ordered CaMgHf0.5Ti1.5O6 (Ibca, no. 73) was studied in ML-DFT-r2SCAN, where its formation energy per atom equals -3.39 eV atom⁻¹.
Within ML-r²SCAN+rVV10, KBa4Bi3O (I4/mcm, no. 140) is found to have a formation energy per atom of -1.44 eV atom⁻¹.
AlCrO4F (P2_12_12_1, no. 19) was studied in ML-r²SCAN+rVV10, where its formation energy per atom equals -2.54 eV atom⁻¹.
CsYSiS4 (P2_1, no. 4) was studied in ML-r²SCAN+rVV10, where its formation energy per atom equals -1.69 eV atom⁻¹.